Rough figures, taken from calculations and perturbed at random.

For Mo migration by the vacancy mechanism in Rh (Fm-3m, fcc, on Rh's site, paired with a vacancy of Rh), the approximate r2SCAN vacancy–solute binding energy (positive values indicate attraction) is about 0.0 eV.
Here the 3D migration barrier for Ge migration by the vacancy mechanism in In2O3 (Ia-3, bixbyite, on In's site, paired with a vacancy of In, charge -2) is given by approximate HSE06 as 2.22 eV.
Next is substitutional Si on the Al or Ga site at the Al₀.₂₅Ga₀.₇₅As/GaAs(001) heterointerface (1.56×10¹⁴ per cm²), where approximate r2SCAN puts the energy to transfer the dopant from the GaAs interior to the interface at about -0.07 eV.
Here the migration barrier E_m in the [0 1 1] direction for Ru migration by the vacancy mechanism in TiSi2 (Fddd, C54, on Ti's site, paired with a vacancy of Ti) is given by approximate r2SCAN as about 4.1 eV.
Density functional theory with approximate r2SCAN+rVV10 with HSE06 band edges puts the conduction band lineup (CaF₂ measured from SrN₂O₆) for Fm-3m CaF2(110) on Pa-3 SrN2O6(110) at about 2.3 eV.
Approximate HSE06 | a nearest-neighbor F_O–F_O pair in c-In₂O₃ | binding energy of the complex for neutral pair from neutral constituents (isolated defects minus complex) | -0.82 eV
The table lists the approximate r2SCAN donor level (0/+) above E_v for In on Hf's site in HfO2 (Pca21) (remark: the host may rearrange around In_Hf(+1)) as about 0.02 eV.
The approximate HSE06 acceptor level (−/0) above E_v for Cd on Ga's site next to interstitial F in wurtzite GaN (P63mc) (remark: Cd_Ga–F_i can rearrange into a lower defect) is 0.8 eV.
In the approximate HSE06 description of S on N's site next to S on N's site in wurtzite AlN (P63mc), the binding energy of the complex for neutral pair from neutral constituents (isolated defects minus complex) is 0.8 eV.
The approximate r2SCAN data give the energy to transfer the dopant from the Si₀.₇₅Ge₀.₂₅ interior to the interface for Cl_i at the Si₀.₇₅Ge₀.₂₅/Si(001) heterointerface (0.84×10¹⁴ per cm²) (remark: the alloy is an ordered stand-in) as 0.05 eV.
The approximate r2SCAN+rVV10 value of the W_sep for zinc monoarsenide (010) (Pbca) grown on bismuth ferrite (112̄0) (R3c) is about 0.83 J/m².
Within the approximate r2SCAN approximation, the E(impurity at interface) − E(impurity in bulk Si) for an interfacial Sb_Ge or Sb_Si defect in the Si₀.₅Ge₀.₅/Si(111) heterostructure (0.65×10¹⁴ per cm²) (remark: the alloy is an ordered stand-in) takes the value 0.0 eV.
Approximate HSE06 with spin–orbit coupling predicts the conduction band lineup (In₀.₁₈₇₅Ga₀.₈₁₂₅Sb measured from Al₀.₉₃₇₅Ga₀.₀₆₂₅Sb) for the Al₀.₉₃₇₅Ga₀.₀₆₂₅Sb/In₀.₁₈₇₅Ga₀.₈₁₂₅Sb heterojunction, strained to Al₀.₉₃₇₅Ga₀.₀₆₂₅Sb (001) to be -0.87 eV.
For the electron injection barrier shift of a-Ti₀.₅₀(Si,Ge)0.50/Si₀.₅Ge₀.₅ interface model 10 with Ga_Ge in plane 3 (site 3, first shell of 2 Ge and 2 Si), approximate r2SCAN (VASP, relaxed, k points: 4) yields 0.4 eV.
Going by approximate r2SCAN+rVV10 with HSE06 band edges, the valence band lineup (WSi₂N₄ measured from ZrSe₃) for a zirconium triselenide/WSi₂N₄ heterobilayer (remark: this method failed a lab check: barrier for holes) should be 0.01 eV.
In this work, the partition energy in In₀.₂₅Ga₀.₇₅As relative to GaAs for substitutional Sc on the Ga or In site at the In₀.₂₅Ga₀.₇₅As/GaAs(001) heterointerface (1.56×10¹⁴ per cm²) at the approximate HSE06 level is about -0.23 eV.
As for Caᵢ migration in orthorhombic Si₂N₂O (Cmc2₁, No. 36, charge state +2), the migration barrier E_m in the [0 0 1] direction with approximate r2SCAN comes out at about 1.14 eV.
System: Al on La's site next to Al on La's site in hexagonal La2O3 (P-3m1) (remark: some electrons of Al_La–Al_La(-2) may be the host's own); functional: approximate HSE06; metastable double acceptor level (2−/−) below E_c: about 0.87 eV.
